Approximate values: calculated results with some random noise added.

The entry for N at the O position paired with N at the O position in α-quartz silicon(IV) oxide records the approximate r2SCAN meta-GGA lowest energy found relative to the nearest pair (charge -2, 3.56 Å apart) as 0.03 eV.
Within approximate r2SCAN meta-GGA, the lowest energy found relative to the nearest pair (charge +1, 4.33 Å apart) for F at the O position paired with Si at the Ge position in rutile germanium(IV) oxide comes to about 0.1 eV.
Checked the approximate r2SCAN meta-GGA lowest energy found relative to the nearest pair (charge 0, 3.74 Å apart) for Be at the Ga position paired with O at the N position in GaN (gallium mononitride) and got about 0.4 eV.
For the lowest energy found relative to the nearest pair (charge 0, 4.54 Å apart) for In at the Hf position paired with Nb at the Hf position in monoclinic hafnium(IV) oxide, the approximate r2SCAN meta-GGA value is about 0.16 eV.
Using approximate r2SCAN meta-GGA, we find that the lowest energy found relative to the nearest pair (charge -1, 4.0 Å apart) for C at the O position paired with Ta at the Hf position in o-hafnium(IV) oxide (Pca2_1) is 0.80 eV.
Q: What is the approximate r2SCAN meta-GGA lowest energy found relative to the nearest pair (charge +1, 3.22 Å apart) for Mg at the Al position paired with the O vacancy in alpha-aluminum(III) oxide? A: 0.4 eV.
If you need the lowest energy found relative to the nearest pair (charge 0, 4.5 Å apart) for N at the O position paired with Ti at the Ga position in monoclinic gallium sesquioxide, approximate r2SCAN meta-GGA gives 0.63 eV.
Our approximate r2SCAN meta-GGA estimate of the lowest energy found relative to the nearest pair (charge +2, 4.8 Å apart) for Sn on In's site next to Te on As's site in CuAu-I ordered InGaAs2 (P-4m2, an ordered alloy) is -0.14 eV.
Here the lowest energy found relative to the nearest pair (charge -1, 3.61 Å apart) for Mg on Si's site next to P on C's site in 4H-SiC (P63mc) is given by approximate r2SCAN meta-GGA as about 0.3 eV.
If approximate r2SCAN meta-GGA is used for S at the N position paired with Si at the B position in cubic boron nitride, the resulting lowest energy found relative to the nearest pair (charge +2, 2.99 Å apart) is about -1.44 eV.
Approximate r2SCAN meta-GGA predicts the lowest energy found relative to the nearest pair (charge 0, 5.08 Å apart) for F on S's site next to Ta on Mo's site in 2H-MoS2 (P63/mmc) to be 0.46 eV.
What does approximate r2SCAN meta-GGA give for the lowest energy found relative to the nearest pair (charge -1, 4.8 Å apart) of an oxygen–scandium divacancy in C-type scandium sesquioxide? 1.12 eV.
Approximate r2SCAN meta-GGA puts the lowest energy found relative to the nearest pair (charge +2, 3.85 Å apart) for Hf at the Al position paired with Si at the Al position in alpha-aluminum(III) oxide at -0.3 eV.
Our approximate r2SCAN meta-GGA estimate of the lowest energy found relative to the nearest pair (charge -3, 3.61 Å apart) for F at the O position paired with the Zr vacancy in monoclinic zirconium(IV) oxide (remark: F_O–v_Zr can rearrange into a lower defect) is 1.10 eV.
The lowest energy found relative to the nearest pair (charge 0, 3.96 Å apart) that approximate r2SCAN meta-GGA assigns to Cl at the S position paired with Ta at the W position in 2H-tungsten(IV) sulfide (P6_3/mmc) is 0.4 eV.
